At the ML-r²SCAN level, the (210) facet of tetragonal AsGa<sub>2</sub>Sb (P-4m2) shows a H adsorption energy (r2SCAN) of 0.45 eV.

According to ML-RPBE, the (131) facet of orthorhombic AsPt<sub>8</sub>Y<sub>2</sub> (Amm2) has a RPBE adsorption energy of C of 2.10 eV.

At the ML model of the study of adsorption in HSE06+D4 (starting from r²SCAN+rVV10's structures) level, the (105) surface of Ca4ZrPdS2 (I4/mcm) shows a CO adsorption energy (HSE06+D4) of -2.39 eV.

According to ML-RPBE, the (001) facet of tetragonal BaCa<sub>2</sub>Ni<sub>6</sub>Pt<sub>3</sub>Sc<sub>6</sub> (P4/nmm) has a RPBE adsorption energy of H of -0.28 eV.